Estimates for ideal, clean interfaces

[ML-estimated r2SCAN+rVV10] Al(001) deposited on WSi₂(110) (remark: this method has passed no lab check, and failed one on pairs that react): work of separation = 2.71 J/m²
[ML-estimated r2SCAN+rVV10] orthorhombic Ir₂Si(001)/cubic SrTl(100) interface: work of separation = 2.76 J/m²
[ML-estimated r2SCAN+rVV10] orthorhombic MgB₄(100)/rhombohedral Bi₄Te₃(10-14) interface: work of separation = 0.67 J/m²
[ML-estimated r2SCAN+rVV10] orthorhombic Ag₃Sn(100)/cubic InP(110) interface (remark: this method failed a lab check: work of separation): work of separation = 1.02 J/m²
[ML-estimated r2SCAN+rVV10] Rh(111) deposited on WB(112) (remark: this method has passed no lab check, and failed one on pairs that react): work of separation = 4.76 J/m²
[ML-estimated r2SCAN+rVV10] Pna21 CdP2(100) on R-3m AgScO2(0001): work of separation = 1.71 J/m²
[ML-estimated r2SCAN+rVV10] tetragonal TiAl(101)/hexagonal YSi₂(10-10) interface: work of separation = 2.55 J/m²
[ML-estimated r2SCAN+rVV10] rhombohedral double perovskite Ba₂BiSbO₆(0001)/4H SiC(10-10) interface: work of separation = 2.14 J/m²
[ML-estimated r2SCAN+rVV10] trigonal Ti₃O(0001)/L12 Ni₃Si(111) interface: work of separation = 5.3 J/m²
[ML-estimated r2SCAN+rVV10] P63/mmc Zr2InN(0001) on Pm-3m PrMg(100): work of separation = 2.27 J/m²
[ML-estimated r2SCAN+rVV10] tetragonal ZrAl₃(001)/hexagonal SrPd₅(0001) interface: work of separation = 4.94 J/m²
[ML-estimated r2SCAN+rVV10] P4/mmm MnPd(001) on C2/m Ni3Sn4(001): work of separation = 3.49 J/m²
[ML-estimated r2SCAN+rVV10] rhombohedral InBO₃(10-11)/orthorhombic ZnSiN₂(010) interface: work of separation = 1.71 J/m²
[ML-estimated r2SCAN+rVV10] hexagonal Nb₂GaC(0001)/cubic AlP(110) interface (remark: this method failed a lab check: work of separation): work of separation = 3.12 J/m²
[ML-estimated r2SCAN+rVV10] orthorhombic Cu₃Sn(021)/tetragonal Nb₃B₂(111) interface: work of separation = 3.72 J/m²
[ML-estimated r2SCAN+rVV10] Fm-3m Pb(100) on Pnma SrGd2O4(001) (remark: this method failed a lab check: work of separation): work of separation = 0.58 J/m²
[ML-estimated r2SCAN+rVV10] cubic LuMg(110)/hexagonal ZnO(10-10) interface (remark: this method failed a lab check: work of separation): work of separation = 3.11 J/m²
[ML-estimated r2SCAN+rVV10] CuAu-type NbIr(101)/tetragonal CuAl₂(211) interface: work of separation = 3.84 J/m²
[ML-estimated r2SCAN+rVV10] C54 RuAl₂(001)/tetragonal MgF₂(100) interface: work of separation = 0.42 J/m²
[ML-estimated r2SCAN+rVV10] L12 ScRh₃(110)/tetragonal Cr₅B₃(101) interface: work of separation = 5.5 J/m²
[ML-estimated r2SCAN+rVV10] orthorhombic CoB(001)/hexagonal YSi₂(10-11) interface: work of separation = 3.5 J/m²
[ML-estimated r2SCAN+rVV10] tetragonal FeGa₃(001)/rhombohedral B(10-11) interface: work of separation = 2.46 J/m²
[ML-estimated r2SCAN+rVV10] Fm-3m HoAs(100) on Pm-3m AuZn(110): work of separation = 1.44 J/m²
[ML-estimated r2SCAN+rVV10] orthorhombic Ru₂Si(100)/cubic Ir(110) interface: work of separation = 5.91 J/m²